Throughout this document, values are a machine-learned model's estimates of what the named functional would produce, not calculations or measurements. Some random noise has been added.

The ML-estimated HSE06 value of the pairing energy for neutral pair from neutral constituents (energy cost of separating the pair) for the Sc(i)-Sn(Si) associate in β-Si3N4 is 1.0 eV.
The ML-estimated HSE06 prediction for the binding energy (positive if bound) for neutral pair from neutral constituents of W on Sn's site next to W on Sn's site in rutile SnO2 (P42/mnm) is -0.6 eV.
Entry for the Co-vacancy pair (Co$_{\mathrm{i}}$–v$_{\mathrm{S}}$) in zinc-blende ZnS (F$\bar{4}$3m): ML-estimated HSE06 association energy (neutral defects, energy released on pairing) = 2.76 eV.
Here the association energy (neutral defects, positive means attraction) for Br_N–Y_B in c-boron nitride is given by ML-estimated HSE06 as -0.2 eV.
In this work, the binding energy (positive if they attract) (between neutral defects) for Bi on Be's site next to Cu on Be's site in wurtzite BeO (P63mc) at the ML-estimated HSE06 level is 6.0 eV.
